CuNiO2 in P21/m by ML-r²SCAN → estimated bandgap energy 0.6 eV
Ge0.96875Sn0.03125–Si heterointerface on a (001) Si0.375Ge0.625 substrate by ML-HSE06 + SOC (remark: this method failed a lab check) → CBO (Si relative to Ge0.96875Sn0.03125) -0.7 eV